These calculated values have been blurred a little, so none is exact

| crystal | space group | case | theory | E_b (> 0 is attractive) for (W(Hf)-H(i)) (q = +1) from W(Hf) (q = 0) + H(i) (q = +1) [eV] |
|---|---|---|---|---|
| monoclinic HfO2 | P21/c | W on Hf's site next to interstitial H | approximate HSE06 hybrid DFT | 0.26 |